We used a machine-learned model to estimate what the named method would give for every value below; these are not calculations or measurements. Some random noise has been added.

Turning to the 1NN complex of one W atom in an interstitial position with an extra Co atom between lattice sites in germanium, the estimated HSE06 neutral-pair binding energy (positive when the pair is more stable than its separate neutral parts) amounts to 1.1 eV.
The entry for Pd at a site normally held by Ge directly beside the Cd_Ge substitutional defect in SiGe, ordered as zinc blende (the real alloy is random) records the estimated HSE06 binding energy (energy released when two neutral defects form a neutral pair) as 0.3 eV.
For reference, the estimated HSE06 defect-defect binding energy for substitutional Sc on the Mo site directly beside the Ag adatom in monolayer MoSe2 (remark: all defects neutral) is 1.8 eV.
Applied to Au(111)/Pt-ended delafossite-type PtCoO2(0001) with B at an areal density of 10.4 nm^-2 between film and substrate (remark: this method has passed no lab check, and failed one on pairs that react), estimated r2SCAN+rVV10 gives the film-substrate work of separation (including relaxation, with the impurity remaining on the surface where it is more stable) as 2.38 J/m2.
As for W(110) deposited over 6.9e14 atoms/cm² of F on V-ended A15-type V3Si(001) (remark: not checked against measurements), the impurity-modified work of separation with estimated r2SCAN comes out at about 1.17 J/m2.
The predicted binding energy (drop in energy from two distant neutral defects to one neutral pair) for a pair of adjacent defects in Hf0.5Zr0.5O2 in hafnia's polar orthorhombic form, with Hf and Zr in alternate (001) planes comprising substitutional Ba on the Hf site and an interstitial Al atom, using estimated HSE06, is 5.96 eV.
The predicted best-site segregation energy (interface minus semiconductor interior) for Pt5Ga3 on Si(001) with interstitial Cr at the interface (remark: an idealized interface), using estimated r2SCAN, is -1.94 eV.
Estimated r2SCAN predicts the segregation energy (final minus initial energy as the dopant leaves the semiconductor interior for the best interface site) for the amorphous Al0.6Si0.4O1.7/Si(001) heterointerface hosting an interstitial Nb atom (remark: an idealized interface; a learned potential made the glass) to be -0.4 eV.
Estimated HSE06 | a vacant site bordered by two Te and one N in substitutional positions in Ge (Fd-3m) | total binding energy (energy released on assembling the neutral cluster from isolated neutral defects) | 6.66 eV
With exchange and correlation described by estimated r2SCAN, the segregation energy (dopant energy at the best interface site minus that inside the semiconductor) for one Pt atom in an interstitial position in the interfacial region of Pd/Si(110) (remark: an idealized interface) is about -2.70 eV.
As for an overlayer of Ti(0001) on AlF3(01-12) (rhombohedral trifluoride structure) with 12.5 N atoms per square nanometre at the buried interface (remark: not checked against measurements), the work of separation after relaxation with estimated r2SCAN comes out at 1.01 J/m2.
Density functional theory with estimated HSE06 puts the association energy (energy released on pairing, with all species neutral) for a complex of H substituting for Sb and one C atom in place of a host Sb atom at nearest-neighbour separation in zinc-blende GaSb at 0.7 eV.
